Properties predicted by machine learning for possibly hypothetical materials (not first-principles results).

Task: estimate the ML-HSE06 result for interstitial H in HfSe3 (space group P21/m) (remark: further charges may be stable).
Answer: ε(0/+) − Ev 0.67 eV

Task: estimate the ML-r2SCAN with HSE06 band edges result for the V_Ra defect in Ra₃CdSi₂O₈ (space group P3̄m1) (remark: further charges may be stable).
Answer: ε(0/+) − Ev 0.48 eV

Task: estimate the ML-r2SCAN with HSE06 band edges result for the Hᵢ defect in orthorhombic Ca₂Sn (remark: further charges may be stable).
Answer: ε(0/+) − Ev 0.05 eV

Q: What does ML-r2SCAN with HSE06 band edges give for the As_Si defect in Ag₂BeSiSe₄ (space group I4̄) (remark: further charges may be stable)?
A: The ε(0/+) − Ev is 1.20 eV.

Q: What does ML-HSE06 give for O vacancy in ScSi2O6 (space group I4/mcm) (remark: further charges may be stable)?
A: The ε(0/+) − Ev is 1.02 eV.

Q: What does ML-DD-RSH-CAM give for the Cl_O defect in PdSeO₄ (space group C2/c) (remark: further charges may be stable)?
A: The ε(0/+) − Ev is 1.27 eV.

Task: estimate the ML-r2SCAN+rVV10 with HSE06 band edges result for the Sb_Sn defect in SnS (space group Pnma) (remark: further charges may be stable).
Answer: ε(0/+) − Ev 1.15 eV

Task: estimate the ML-r2SCAN+rVV10 with HSE06 band edges result for the F_O defect in Zn₂GeO₄ (space group Fddd) (remark: further charges may be stable).
Answer: ε(0/+) − Ev 3.60 eV

Task: estimate the ML-DD-RSH-CAM result for the Bi_Ga defect in Lu₅GaS₉ (space group P1̄) (remark: further charges may be stable).
Answer: ε(0/+) − Ev 1.04 eV

Task: estimate the ML-r2SCAN with HSE06 band edges result for the Ge_Sc defect in Sc₂O₃ (space group C2/m) (remark: further charges may be stable).
Answer: ε(0/+) − Ev 4.17 eV

Q: What does ML-r2SCAN with HSE06 band edges give for S on Cd's site in CsSmCdS3 (space group Cmcm) (remark: further charges may be stable; 4f levels left out)?
A: The ε(0/+) − Ev is 0.89 eV.

Q: What does ML-DD-RSH-CAM give for the Nb_Ti defect in Ti₃GeO₈ (space group C222) (remark: further charges may be stable)?
A: The ε(0/+) − Ev is 4.47 eV.